Surrogate-model predictions

estimated r²SCAN+rVV10 gives Fm-3m Pd(100) on P-3m1 Ni2In3(10-10) a work of separation of 3.45 J m-2.
estimated r²SCAN+rVV10 gives barium iodide (001) deposited on magnesium tetraboride (001) a work of separation of 0.51 J m-2.
estimated r²SCAN+rVV10 gives magnesium silicon nitride (100) deposited on bismuth tantalate (110) a work of separation of 2.49 J m-2.
estimated r²SCAN+rVV10 gives rhenium(0001) deposited on RbLaO2(10-14) (remark: this method failed a lab check: work of separation) a work of separation of 0.87 J m-2.
estimated r²SCAN+rVV10 predicts that platinum(110) deposited on silver indium sulfide (110) (remark: this method failed a lab check: work of separation) has a work of separation of 2.17 J m-2.
estimated r²SCAN+rVV10 predicts that CoPt(100) deposited on KLaO2(10-14) (remark: this method failed a lab check: work of separation) has a work of separation of 1.59 J m-2.
estimated r²SCAN+rVV10 gives zirconium monosulfide (001) deposited on technetium(0001) a work of separation of 2.27 J m-2.
estimated r²SCAN+rVV10 gives lanthanum bismuthide (100) deposited on BaAg5(11-21) a work of separation of 1.11 J m-2.
estimated r²SCAN+rVV10 gives R-3m MgCN2(11-20) on Pm-3m BaSnO3(100) a work of separation of 1.32 J m-2.
estimated r²SCAN+rVV10 predicts that bcc tungsten(110) deposited on sodium(111) has a work of separation of 1.42 J m-2.
estimated r²SCAN+rVV10 predicts that BaAgP(0001) deposited on ferric oxide (0001) has a work of separation of 1.67 J m-2.
estimated r²SCAN+rVV10 gives ScAlN2(110) [wurtzite (10-10)] deposited on rubidium oxide (110) a work of separation of 1.98 J m-2.
estimated r²SCAN+rVV10 gives Pm-3n Cr3Si(100) on Fm-3m Pd(100) a work of separation of 4.64 J m-2.
estimated r²SCAN+rVV10 predicts that vanadium(110) on a lithium gallate (010) (β-NaFeO2 structure) substrate (remark: this method failed a lab check: a work of adhesion's change between two substrates) has a work of separation of 2.92 J m-2.
estimated r²SCAN+rVV10 predicts that P6/mmm VB2(10-12) on Im-3m Fe(110) has a work of separation of 4.48 J m-2.
estimated r²SCAN+rVV10 gives Fm-3m NbC(100) on Pmmn Ag3Sn(100) a work of separation of 1.28 J m-2.
estimated r²SCAN+rVV10 predicts that Nb3Au(110) deposited on YCu5(10-10) has a work of separation of 3.5 J m-2.
estimated r²SCAN+rVV10 gives Nb5Ge3(211) deposited on dysprosium(10-10) a work of separation of 3.05 J m-2.
estimated r²SCAN+rVV10 gives Fm-3m Yb(100) on Fd-3m ZnGa2O4(100) (remark: this method failed a lab check: work of separation) a work of separation of 3.01 J m-2.
estimated r²SCAN+rVV10 gives PdCoO2(0001) deposited on cubic cadmium sulfide (111)B (remark: this method failed a lab check: work of separation) a work of separation of 2.67 J m-2.
estimated r²SCAN+rVV10 gives tetragonal molybdenum dioxide (100) deposited on orthorhombic cesium lead bromide (010) (remark: this method failed a lab check: work of separation) a work of separation of 0.4 J m-2.
estimated r²SCAN+rVV10 gives trinickel silicide (110) deposited on AgLaOS(102) (remark: this method failed a lab check: work of separation) a work of separation of 2 J m-2.
estimated r²SCAN+rVV10 gives rhodium(001) on a titanium carbide (110) (rock salt structure) substrate (remark: this method has passed no lab check, and failed one on pairs that react) a work of separation of 5.37 J m-2.
estimated r²SCAN+rVV10 gives copper(001) on an O-terminated PtCoO2(01−11) (delafossite structure) substrate (remark: this method has passed no lab check, and failed one on pairs that react) a work of separation of 2.25 J m-2.